Estimated by a model fitted to DFT

SiC (F4̄3m, no. 216), Si-vacancy-assisted migration of Si-site Cl, 3C, 2- charge state | surrogate DFT-r2SCAN | migration barrier 4.36 eV
GaN, Ga-vacancy-assisted migration of Ga-site Re, 1+ charge state | ML-predicted DFT-HSE06 | migration barrier 2.9 eV
ZnSe, migration of the P interstitial, neutral charge state | estimated DFT-r2SCAN | migration barrier 0.74 eV
Si₂N₂O (Cmc2₁, no. 36), migration of the B interstitial, orthorhombic, 1+ charge state | ML-DFT-r2SCAN | migration barrier 1.49 eV
TiO₂ (P4₂/mnm, no. 136), Ti-vacancy-assisted migration of Ti-site Ba, rutile, 6- charge state | ML-DFT-HSE06 | migration barrier 2.1 eV
LaAlO3 (R-3c), Ca migration by the interstitial mechanism, rhombohedral, charge +2 | ML-DFT-HSE06 | migration barrier 1.45 eV
HfO2 (P21/c), Bi migration by the interstitial mechanism, monoclinic, charge -1 | surrogate DFT-HSE06 | migration barrier 1.82 eV
YOF (R3̄m, no. 166), migration of the Sb interstitial, rhombohedral, 1- charge state | estimated DFT-r2SCAN | migration barrier 1.2 eV
TaLiO₃ (R3c, no. 161), migration of the Pt interstitial, rhombohedral, neutral charge state | estimated DFT-r2SCAN | migration barrier 1.24 eV
Al₂O₃ (R3̄c, no. 167), migration of the Se interstitial, corundum, 2- charge state | ML-estimated DFT-r2SCAN | migration barrier 2.17 eV
ZrN (Fm3̄m, no. 225), N-vacancy-assisted migration of N-site Mg, rock-salt | ML-estimated DFT-r2SCAN | migration barrier 3.64 eV
ZrO₂ (P4₂/nmc, no. 137), O-vacancy-assisted migration of O-site As, tetragonal, 1+ charge state | ML-estimated DFT-HSE06 | migration barrier 2.25 eV
InP, migration of the Ni interstitial, neutral charge state | ML-DFT-r2SCAN | migration barrier 0.74 eV
CdTe (F-43m), Be migration by the interstitial mechanism, zinc-blende, charge +2 | ML-predicted DFT-HSE06 | migration barrier 0.71 eV
Si (Fd-3m), Zr migration by the interstitial mechanism, diamond-cubic, charge +1 | surrogate DFT-HSE06 | migration barrier 2.36 eV
AlAs, As-vacancy-assisted migration of As-site Cl, 1- charge state | estimated DFT-r2SCAN | migration barrier 2.78 eV